| crystal | theory | remark | estimated Tauc gap [eV] |
|---|---|---|---|
| amorphous Al-Ba-Si-O (cation ratio Al:Ba:Si = 73:22:5) | ML-r2SCAN with HSE06's shift | a learned potential made the glass; this method failed a lab check | 5.62 |